Machine-learning estimates, not calculations

formula & system & theory & migration barrier [eV] \\
\hline
tetragonal SrTiO$_{3}$ & diffusion of interstitial Sc, triply positive & ML-estimated r²SCAN & 1.25 \\